TaNi on amorphous HfSiO4 by ML-r2SCAN (remark: a learned potential made the glass; this method failed a lab check) → effective work function 4.3 eV
Pb3Pt gate on amorphous HfO2, with 2 O/nm² at the interface by ML-r2SCAN (remark: a learned potential made the glass; this method failed a lab check) → effective work function 4.6 eV
Ru3Co gate on amorphous HfSiO4 by ML-r2SCAN (remark: a learned potential made the glass; this method failed a lab check) → effective work function 4.7 eV
largely disordered Be3Ni on amorphous Al2O3 by ML-r2SCAN (remark: a learned potential made the glass; this method failed a lab check) → effective work function 4.0 eV
largely disordered WY gate on amorphous HfO2, with 4.5 O/nm² at the interface by ML-r2SCAN (remark: a learned potential made the glass; this method failed a lab check) → effective work function 3.4 eV
Rh3Ti gate on amorphous ZrO2, with 7 O/nm² at the interface by ML-r2SCAN (remark: a learned potential made the glass; this method failed a lab check) → effective work function 5.2 eV
crystalline TaN gate on amorphous SiO2 by ML-r2SCAN (remark: a learned potential made the glass; this method failed a lab check) → effective work function 4.8 eV
IrMg gate on amorphous SiO2 by ML-r2SCAN (remark: a learned potential made the glass; this method failed a lab check) → effective work function 3.3 eV
Ag3In on amorphous HfSiO4 by ML-r2SCAN (remark: a learned potential made the glass; this method failed a lab check) → effective work function 4.2 eV
IrSr on amorphous HfO2 by ML-r2SCAN (remark: a learned potential made the glass; this method failed a lab check) → effective work function 3.3 eV
Ru3Si on amorphous Al2O3 by ML-r2SCAN (remark: a learned potential made the glass; this method failed a lab check) → effective work function 4.5 eV
Lu3Si on amorphous HfSiO4 by ML-r2SCAN (remark: a learned potential made the glass; this method failed a lab check) → effective work function 3.7 eV
Nb3Mg on amorphous HfO2 with 7 O/nm² between them by ML-r2SCAN (remark: a learned potential made the glass; this method failed a lab check) → effective work function 3.6 eV
largely disordered LuNb gate on amorphous Al2O3 by ML-r2SCAN (remark: a learned potential made the glass; this method failed a lab check) → effective work function 3.4 eV
Zn3Sb gate on amorphous HfO2, with 2 O/nm² at the interface by ML-r2SCAN (remark: a learned potential made the glass; this method failed a lab check) → effective work function 4.3 eV
crystalline MgMo on amorphous SiO2 by ML-r2SCAN (remark: a learned potential made the glass; this method failed a lab check) → effective work function 3.4 eV
crystalline Hf3AlC4 gate on amorphous Al2O3 by ML-r2SCAN (remark: a learned potential made the glass; this method failed a lab check) → effective work function 3.7 eV
Y3Bi gate on amorphous Al2O3 by ML-r2SCAN (remark: a learned potential made the glass; this method failed a lab check) → effective work function 3.3 eV
Tc3Ta on amorphous HfO2 by ML-r2SCAN (remark: a learned potential made the glass; this method failed a lab check) → effective work function 4.0 eV
Sc3Re gate on amorphous ZrO2 by ML-r2SCAN (remark: a learned potential made the glass; this method failed a lab check) → effective work function 3.6 eV
MoOs gate on amorphous HfO2 by ML-r2SCAN (remark: a learned potential made the glass; this method failed a lab check) → effective work function 4.0 eV
Sr3Ta gate on amorphous Al2O3 by ML-r2SCAN (remark: a learned potential made the glass; this method failed a lab check) → effective work function 3.3 eV
PtSn on amorphous HfO2 with 7 O/nm² between them by ML-r2SCAN (remark: a learned potential made the glass; this method failed a lab check) → effective work function 5.4 eV
crystalline Ti3ZrC4 gate on amorphous HfO2, with 2 O/nm² at the interface by ML-r2SCAN (remark: a learned potential made the glass; this method failed a lab check) → effective work function 3.5 eV